Approximate values: calculated results with some random noise added.

Result for Cl migration by the vacancy mechanism in Al2O3 (R-3c, corundum, on O's site, paired with a vacancy of O, charge +1) (remark: At the highest saddle the closed shell isn't the lowest electronic state), approximate DFT-r2SCAN level, migration energy in the (0 0 1) plane: 4.61 eV.
Result for the Cu–vacancy pair moving on the Au sublattice in gold, approximate DFT-r2SCAN level, activation energy of diffusion: about 1.14 eV.
When Cd on Ga's site next to interstitial Be in wurtzite GaN (P63mc) is treated with approximate DFT-HSE06, the pairing energy (energy cost of separating the pair) for neutral defects is 3.9 eV.
The predicted pairing energy (energy cost of separating the pair) for E_F at midgap for a defect pair of Ge incorporated on the Si sublattice and As incorporated on the Si sublattice (GeSi–AsSi) in quartz (silicon(IV) oxide) (P3221, No. 154), using approximate DFT-HSE06, is 0.06 eV.
For Si migration by the vacancy mechanism in HfO2 (Pca21, polar orthorhombic, on Hf's site, paired with a vacancy of Hf, charge -4), approximate DFT-r2SCAN gives the migration barrier height along [1 0 0] as about 3.47 eV.
For a system consisting of the Zr–vacancy pair moving on the Ta sublattice in cubic elemental tantalum (Im-3m, No. 229, bcc), the approximate DFT-r2SCAN activation energy of diffusion is 3.7 eV.
We report the approximate r2SCAN+rVV10 with HSE06 band edges VBM of the film relative to the substrate for R-3m RbSmSe2(10-14) on P3121 Te(10-10) (remark: 4f levels left out) as -0.78 eV.
We report the approximate DFT-HSE06 charge-state transition level (4+/2+) under the CBM for Ga on Mg's site next to N on O's site in MgO (Fm-3m) (remark: Ga_Mg–N_O(+4) may not be converged) as 6.62 eV.
Turning to a defect pair of an O-site vacancy and La incorporated on the Zr sublattice (VO–LaZr) in monoclinic ordered Hf0.5Zr0.5O2 (Pc, No. 7, ordered alloy), the approximate DFT-HSE06 pairing energy (energy cost of separating the pair) for neutral defects amounts to 3.91 eV.
The value we adopt for the approximate DFT-r2SCAN ΔG_seg at grain boundaries of silver in iridium at 850 K is -0.7 eV.
For the pairing energy (energy cost of separating the pair) for Al_Ga× + V_N× -> (Al_Ga-V_N)× for a defect pair of a N-site vacancy and Al incorporated on the Ga sublattice (VN–AlGa) in gallium mononitride, the approximate DFT-HSE06 value is about -0.4 eV.
